## CaZnGa2Cl8 (P4/m)
ML-DFT-HSE06 results
estimated smallest direct gap: 4.9 eV

## Li3NaSi4 (P1)
ML-DFT-r2SCAN results
estimated smallest direct gap: 1.1 eV

## RbLaO3 (Fd-3m)
ML-r2SCANh results
estimated smallest direct gap: 3.5 eV

## Ba5Sc3Zn3TaO15 (P6_3mc)
ML-DFT-r2SCAN results
estimated smallest direct gap: 3.5 eV

## RbAuSi7P2 (Pm)
ML-DFT-HSE06 results
estimated smallest direct gap: 0.9 eV

## CuHg4O5 (P-1)
ML-r2SCAN+U+rVV10 results
estimated smallest direct gap: 1.1 eV

## Cu2HgO2 (P4_12_12)
ML-r2SCAN+U+rVV10 results
estimated smallest direct gap: 0.8 eV

## Ra2AgInO4 (P6_3/m)
ML-DFT-HSE06 results
estimated smallest direct gap: 2.9 eV

## Ti2PdWO9 (P2_1/c)
ML-DFT-HSE06 results
estimated smallest direct gap: 2.2 eV

## Rb4CaH6 (P312)
ML-DFT-r2SCAN results
estimated smallest direct gap: 3.6 eV

## Na2UF6 (P-3m1)
ML-r2SCAN+U results
estimated smallest direct gap: 1.9 eV

## Cu3NiMg2O6 (Cc)
ML-DFT-HSE06 results
estimated smallest direct gap: 2.8 eV